Surrogate-model predictions

We ran ML-estimated HSE06 on Mg on Si's site next to Se on C's site in 4H-SiC and found that its binding energy (positive if they attract) (Mg_Si(0) + Se_C(+2) → Mg_Si–Se_C(+2)) is 1.23 eV.

When the Ni_Zr-Ni_i complex in baddeleyite (ZrO2) is calculated with ML-HSE06, the binding energy (positive if they attract) (between neutral defects) is 3.97 eV.

When C substituting for As and the Na_Ga substitutional defect side by side in zinc-blende GaAs (F-43m) is calculated with surrogate HSE06, the binding energy of the pair in charge state -2 is 0.09 eV.

We ran surrogate HSE06 on B on Ga's site next to interstitial C in wurtzite GaN and found that its binding energy for all-neutral constituents is 1.73 eV.

When the nearest-neighbour configuration of the Cr_i defect and one B atom in place of a host Ga atom in β-Ga2O3 is calculated with ML-estimated HSE06 (remark: shallow levels aren't counted), the E(+4/+3) − E_VBM is 0.3 eV.

We ran estimated HSE06 on the Cd_Si-Hf_Si pair in low quartz (SiO2) (remark: shallow levels aren't counted) and found that its transition level above valence band (+1/0) is 0.23 eV.

When the nearest-neighbour pair of Ta substituting for In and Te on the O sublattice in bixbyite In2O3 is calculated with ML-HSE06 (remark: shallow levels aren't counted), the depth of the +8/+6 level below the CBM is 2.36 eV.

We ran surrogate HSE06 on a complex of C on the Hf site and a F interstitial in monoclinic HfO2 and found that its fixed-charge binding energy (q = +1) is 1.25 eV.

We ran surrogate HSE06 on a hafnium atom occupying an aluminum site paired with a chlorine interstitial in rhombohedral LaAlO3 (R-3c) (remark: shallow levels aren't counted) and found that its energy of the +3/+2 transition above the valence band top is 0.16 eV.

When Pd_int, q = 0 in Cu2O (Pn-3m) (cuprite) is calculated with surrogate HSE06, the diffusion barrier is 0.63 eV.

We ran estimated HSE06 on Ga at a site normally held by Ti and substitutional N on the O site side by side in tetragonal SrTiO3 and found that its binding energy (attraction positive) for Ga_Ti(-1) + N_O(+4) → Ga_Ti–N_O(+3) is 0.77 eV.

When P_O with a neighbouring V_O [0] in HfSiO4 (zircon-type) is calculated with estimated HSE06, the diffusion barrier is 3.32 eV.